Estimated by a model fitted to DFT

hexagonal boron nitride, N vacancy neighboring an interstitial Li atom by estimated DFT-HSE06 => pairing energy (energy cost of separating the pair) for (V_{N}-Liᵢ)′′ from V_{N}′ + Liᵢ′ 2.42 eV
2H-tungsten disulfide, Sn on the W site neighboring Zr on the W site by surrogate DFT-HSE06 => pairing energy (energy cost of separating the pair) for (Sn_{W}-Zr_{W})′′′ from Sn_{W}′ + Zr_{W}′′ -0.8 eV
zinc-blende indium phosphide, Nb on the In site neighboring Ta on the In site by surrogate DFT-HSE06 => pairing energy (energy cost of separating the pair) for (Nb_{In}-Ta_{In})• from Nb_{In}× + Ta_{In}• 0.27 eV
sinoite (disilicon dinitride oxide), Sn on the Si site neighboring Ta on the Si site by surrogate DFT-HSE06 => pairing energy (energy cost of separating the pair) for Fermi level at the conduction band minimum -0.35 eV
monoclinic HfO2 (P21/c), C on Hf's site next to interstitial Li by ML-estimated DFT-HSE06 => pairing energy (energy cost of separating the pair) for (C_{Hf}-Liᵢ)′ from C_{Hf}′′ + Liᵢ• 1.89 eV
bixbyite scandium oxide, Mg on the Sc site neighboring the Sc vacancy by ML-estimated DFT-HSE06 => pairing energy (energy cost of separating the pair) for (Mg_{Sc}-V_{Sc})′′′′ from Mg_{Sc}′ + V_{Sc}′′′ -0.64 eV
diamond cubic Si (Fd-3m), Ge on Si's site next to a vacancy of Si by ML-estimated DFT-HSE06 => pairing energy (energy cost of separating the pair) for (Ge_{Si}-V_{Si})′′ from Ge_{Si}× + V_{Si}′′ 0.39 eV
3C-silicon carbide (F-43m), Cl on the C site neighboring P on the Si site by ML-estimated DFT-HSE06 => pairing energy (energy cost of separating the pair) for (Cl_{C}-P_{Si})••• from Cl_{C}•• + P_{Si}• -0.68 eV